{"formula": "monoclinic ZrTe3(001)/cubic Fe3O4(100) junction", "xc": "ML-r²SCAN+rVV10", "shortest nearest-neighbor distance across the interface [angstrom]": 2.79}
{"formula": "cubic TmTl(100)/cubic SrTiO3(110) junction", "xc": "ML-r²SCAN+rVV10", "shortest nearest-neighbor distance across the interface [angstrom]": 2.12}
{"formula": "cubic VN(100)/tetragonal TiAl3(001) junction", "xc": "ML-r²SCAN+rVV10", "shortest nearest-neighbor distance across the interface [angstrom]": 2.00}
{"formula": "tetragonal PbTiO3(100)/hexagonal Na3P(0001) junction, lattice match 2", "xc": "ML-r²SCAN+rVV10", "shortest nearest-neighbor distance across the interface [angstrom]": 2.22}